Surrogate-model predictions

4H-silicon carbide (P6₃mc), palladium incorporated on the silicon sublattice next to a copper interstitial
functional: ML-predicted HSE06
association energy for Pd_Si′′ + Cuᵢ• ⇌ (Pd_Si–Cuᵢ)′ (positive if bound): 1.75 eV

monoclinic hafnium dioxide, phosphorus incorporated on the hafnium sublattice next to a fluorine interstitial
functional: estimated HSE06
association energy for P_Hf• + Fᵢ× ⇌ (P_Hf–Fᵢ)• (positive if bound): 0.58 eV

corundum (aluminium oxide), titanium incorporated on the aluminum sublattice next to a carbon interstitial
functional: ML-HSE06
association energy for neutral pair from neutral constituents (positive if bound): 1.19 eV

diamond cubic Si (Fd-3m), Sb on Si's site next to interstitial Li
functional: surrogate HSE06
association energy for Sb_Si• + Liᵢ• ⇌ (Sb_Si–Liᵢ)•• (positive if bound): -0.4 eV

monoclinic ZrO2 (P21/c), Cd on Zr's site next to interstitial O
functional: ML-estimated HSE06
association energy for Cd_Zr′′ + Oᵢ′′ ⇌ (Cd_Zr–Oᵢ)′′′′ (positive if bound): -0.45 eV

gallium(III) nitride, calcium incorporated on the gallium sublattice next to strontium incorporated on the gallium sublattice
functional: ML-HSE06
association energy for E_F at the VBM (positive if bound): 0.53 eV